ML-r2SCAN gives monoclinic Nb3Hf4CaO14 (C2/m) an E(VB) − E(VB−1) of 0.228 eV.
ML-r2SCAN+rVV10 gives orthorhombic Hf2AlTlO7 (Cmcm) an E(VB) − E(VB−1) of 0.035 eV.
ML-r2SCAN predicts that orthorhombic NdSeO3I (Pnma) has an E(VB) − E(VB−1) of 0.000 eV.
ML-r2SCAN predicts that CaAgP (I41md) has an E(VB) − E(VB−1) of 0.307 eV.
ML-r2SCAN+rVV10 gives monoclinic C13H9ClO2 (Cm) an E(VB) − E(VB−1) of 0.016 eV.
ML-r2SCAN predicts that triclinic VAs3O9 (P-1) has an E(VB) − E(VB−1) of 0.034 eV.
ML-r2SCAN+rVV10 gives trigonal CdKAsBr6 (P312) an E(VB) − E(VB−1) of 0.383 eV.
ML-r2SCAN predicts that cubic Mn3PbF8 (Pm-3m) has an E(VB) − E(VB−1) of 0.015 eV.
ML-r2SCAN+rVV10 predicts that triclinic KAlB2N2H10 (P-1) has an E(VB) − E(VB−1) of 0.093 eV.
ML-r2SCAN+rVV10 predicts that hexagonal Zr2Rb3Br9 (P6_3/mmc) has an E(VB) − E(VB−1) of 0.003 eV.
ML-r2SCAN+rVV10 predicts that tetragonal GaAsSe4 (I-4) has an E(VB) − E(VB−1) of 0.324 eV.
ML-r2SCAN gives NaPuCd2F11 (P2/c) an E(VB) − E(VB−1) of 0.018 eV.
ML-r2SCAN gives rhombohedral Ni9K6Se4S8 (R3m) an E(VB) − E(VB−1) of 0.008 eV.
ML-r2SCAN predicts that orthorhombic Sm2P4O13 (C222_1) has an E(VB) − E(VB−1) of 0.004 eV.
ML-r2SCAN gives monoclinic ZrO5Se (C2/c) an E(VB) − E(VB−1) of 0.115 eV.
ML-r2SCAN+rVV10 gives KTlSnSeS2 (C2/m) an E(VB) − E(VB−1) of 0.136 eV.